* amorphous Se0.47Ge0.22Si0.22S0.09: ML-r2SCAN+D3 (remark: a learned potential made the glass) predicted E_g excluding tail states 1.94 eV
* amorphous Ge24Si6Se70: ML-r2SCAN+D3 (remark: a learned potential made the glass) predicted E_g excluding tail states 1.79 eV
* amorphous Al20Te69As11: ML-r2SCAN+D3 (remark: a learned potential made the glass) predicted E_g excluding tail states 1.09 eV
* amorphous Al78Si22 oxide: ML-DFT (r2SCAN) (remark: a learned potential made the glass) predicted energy gap including band tails 4.30 eV
* amorphous S0.4Ge0.39As0.21: ML-r2SCAN+D3 (remark: a learned potential made the glass) predicted E_g excluding tail states 1.52 eV
* amorphous silicon lanthanum aluminum oxynitride (Si0.5La0.38Al0.12O0.93N0.546): ML-hybrid DFT (HSE06) (remark: a learned potential made the glass) predicted energy gap including band tails 4.13 eV
* amorphous silicon scandium magnesium oxynitride (Si0.56Sc0.29Mg0.15O1.261N0.296): ML-DFT (r2SCAN) (remark: a learned potential made the glass) predicted energy gap including band tails 3.40 eV
* amorphous Se0.49Si0.23Sb0.12S0.11Ge0.05: ML-hybrid DFT (HSE06) (remark: a learned potential made the glass) predicted E_g excluding tail states 2.48 eV
* amorphous Te0.65Ge0.25Si0.1: ML-hybrid DFT (HSE06) (remark: a learned potential made the glass) predicted E_g excluding tail states 1.34 eV
* amorphous lanthanum silicon oxynitride (La0.58Si0.42O1.041N0.446): ML-DFT (r2SCAN) (remark: a learned potential made the glass) predicted energy gap including band tails 3.10 eV
* amorphous As58Y23Sr19 oxynitride with 31% N: ML-hybrid DFT (HSE06) (remark: a learned potential made the glass) predicted energy gap including band tails 3.65 eV
* amorphous Ti53Mg34La13 oxynitride with 12% N: ML-DFT (r2SCAN) (remark: a learned potential made the glass) predicted energy gap including band tails 2.68 eV
* amorphous As12Si12S44Te32: ML-r2SCAN+D3 (remark: a learned potential made the glass) predicted E_g excluding tail states 1.46 eV
* amorphous Ge26Si15Te27Se32: ML-hybrid DFT (HSE06) (remark: a learned potential made the glass) predicted E_g excluding tail states 1.78 eV
* amorphous silicon strontium oxynitride (Si0.94Sr0.06O1.073N0.578): ML-hybrid DFT (HSE06) (remark: a learned potential made the glass) predicted energy gap including band tails 4.43 eV
* amorphous aluminum magnesium oxynitride (Al0.94Mg0.06O0.75N0.48): ML-hybrid DFT (HSE06) (remark: a learned potential made the glass) predicted energy gap including band tails 3.71 eV
* amorphous Ge16Ga9Se57Te18: ML-r2SCAN+D3 (remark: a learned potential made the glass) predicted E_g excluding tail states 1.38 eV
* amorphous tantalum silicon yttrium oxynitride (Ta0.49Si0.46Y0.05O1.18N0.693): ML-hybrid DFT (HSE06) (remark: a learned potential made the glass) predicted energy gap including band tails 3.28 eV
* amorphous Ge50Ga14Se30Te6: ML-hybrid DFT (HSE06) (remark: a learned potential made the glass) predicted E_g excluding tail states 1.66 eV
* amorphous S0.62Sb0.21As0.17: ML-hybrid DFT (HSE06) (remark: a learned potential made the glass) predicted E_g excluding tail states 2.38 eV
* amorphous germanium yttrium titanium oxynitride (Ge0.45Y0.37Ti0.18O1.125N0.46): ML-hybrid DFT (HSE06) (remark: a learned potential made the glass) predicted energy gap including band tails 3.54 eV
* amorphous aluminum silicon yttrium oxynitride (Al0.47Si0.45Y0.08O0.863N0.575): ML-DFT (r2SCAN) (remark: a learned potential made the glass) predicted energy gap including band tails 3.35 eV
* amorphous S0.84As0.1Te0.06: ML-r2SCAN+D3 (remark: a learned potential made the glass) predicted E_g excluding tail states 1.99 eV
* amorphous Se0.56As0.34Si0.1: ML-hybrid DFT (HSE06) (remark: a learned potential made the glass) predicted E_g excluding tail states 2.38 eV